ML estimates

ML-HSE06 run on calcium selenide (CaSe) [P21/m, monoclinic] finished: refractive index = 2.24
ML-HSE06 run on Co3IrO6 [R-3, rhombohedral] finished: refractive index = 3.01
ML-HSE06 run on Mg30NiVO32 [P4/mmm, tetragonal] finished: refractive index = 1.75
ML-HSE06 run on CuMg6CdO8 [P4/mmm, tetragonal] finished: refractive index = 1.90
ML-r²SCAN run on BaGa2Se3S [Fddd, orthorhombic] finished: refractive index = 2.29
ML-r2SCAN, of the electrons alone, at long wavelengths run on Rb3Li2ScBr2F6 [P21, monoclinic] finished: refractive index = 1.530
ML-r²SCAN run on Cr3MoCl8O8 [Pa-3, cubic] finished: refractive index = 1.95
ML-HSE06 run on cobalt(III) fluoride (CoF3) [C2/c, monoclinic] finished: refractive index = 1.68
ML-r²SCAN run on Y2TeO6 [P2/c, monoclinic] finished: refractive index = 1.95
ML-r2SCAN and r2SCAN+rVV10 run on Ba3Al2As4 [C2/c, monoclinic] finished: refractive index = 2.89
ML-r2SCAN and r2SCAN+rVV10 run on CdAl4As4Se [Imm2, orthorhombic] finished: refractive index = 2.82
ML-HSE06 run on BaMnNb2O8 [P63/mmc, hexagonal] finished: refractive index = 2.11
ML-r2SCANh, of the electrons alone, at long wavelengths run on cadmium metaniobate (CdNb2O6) [Iba2, orthorhombic] finished: refractive index = 2.29
ML-HSE06 run on Dy2Lu2Cl2O5 [P4/nmm, tetragonal] finished: refractive index = 1.87
ML-r2SCANh, of the electrons alone, at long wavelengths run on LaCuSeS [P21/c, monoclinic] finished: refractive index = 2.89
ML-HSE06 run on potassium hexabromostannate (K2SnBr6) [Fm-3m, cubic] finished: refractive index = 1.81
ML-HSE06 run on Mn3TeSe2 [P3m1] finished: refractive index = 2.46
ML-HSE06 run on Tl2AgAsCl6 [I4/m, tetragonal] finished: refractive index = 2.20
ML-r²SCAN run on magnesium selenide (MgSe) [P63/mmc, hexagonal] finished: refractive index = 2.40
ML-r²SCAN run on Ba2SrSm3Cu3S9 [C2] finished: refractive index = 2.55
ML-r2SCAN0, of the electrons alone, at long wavelengths run on BaBON [Pmmm, orthorhombic] finished: refractive index = 1.87
ML-r2SCANh, of the electrons alone, at long wavelengths run on Cu2GaBO4 [I-4] finished: refractive index = 2.06
ML-HSE06 run on YFeF6 [Fm-3m, cubic] finished: refractive index = 1.428
ML-r2SCAN+U and HSE06 run on Zr11AsO24 [Pmm2] finished: refractive index = 2.21
ML-HSE06 run on Ba5Ta2O9Cl2 [P63/mmc] finished: refractive index = 1.79
ML-r²SCAN run on sodium hydrogen selenate (NaHSeO4) [P21/c, monoclinic] finished: refractive index = 1.546
ML-PBE0, of the electrons alone, at long wavelengths run on BaZn2O3 [Cmc21, orthorhombic] finished: refractive index = 1.90
ML-r2SCAN+U and HSE06 run on Na3Ta2Co3WO12 [Cmc21, orthorhombic] finished: refractive index = 1.96
ML-r²SCAN run on ZnHfSi2O7 [C2, monoclinic] finished: refractive index = 1.80
ML-r2SCAN and r2SCAN+rVV10 run on CaYAgSe2S [P3m1, trigonal] finished: refractive index = 2.54
ML-r2SCAN and r2SCAN+rVV10 run on CsK3Er4O8 [C2/m] finished: refractive index = 1.86
ML-HSE06 run on Mg2InPN4 [Pmn21, orthorhombic] finished: refractive index = 2.11